Approximate values from a learned model for real and hypothetical materials (not simulated directly)

We ran ML-r2SCAN on Dy$_{2}$CoB$_{6}$ (#55) and found that its interband part of Im ε(ω) at a photon energy of 1 eV is 20.